{"compound": "Sr4Ga6O12S", "space_group": "I-43m", "method": "ML-hybrid DFT (HSE06)", "electronic permittivity": 2.84}
{"compound": "Be2SnGeP4", "space_group": "I-4, No. 82", "method": "ML-DFT (r2SCAN)", "electronic permittivity by r2SCAN": 9.8}
{"compound": "Zn3BeTe4", "space_group": "I-42m, No. 121", "method": "ML-HSEsol", "electronic permittivity": 7.25}
{"compound": "Ba2PaP3", "space_group": "C2/c, No. 15", "method": "ML-DFT (r2SCAN)", "electronic permittivity by r2SCAN": 11.0}
{"compound": "MgCoSnO4", "space_group": "Imma, No. 74", "method": "ML-hybrid DFT (HSE06)", "electronic permittivity": 3.55}
{"compound": "Hf7ZrO16", "space_group": "Fm-3m, No. 225", "method": "ML-hybrid DFT (HSE06)", "electronic permittivity": 4.57}
{"compound": "ZnTl2Se4", "space_group": "Fd-3m, No. 227", "method": "ML-hybrid DFT (HSE06)", "electronic permittivity": 9.8}
{"compound": "Ca4PtZr3O12", "space_group": "C2/c, No. 15", "method": "ML-DFT (r2SCAN)", "electronic permittivity": 4.58}